FeNi₆Al(100) slab (space group P4/mmm, no. 123) | ML-RPBE | adsorption energy of OH by RPBE: -0.38 eV